crystal	space group	case	theory	remark	(+/0) CTL above the VBM [eV]
BaSb2O6 (barium antimonate)	P-31m, No. 162	W incorporated on the Sb sublattice (W_Sb)	ML-DD-RSH-CAM	further charges may be stable	4.82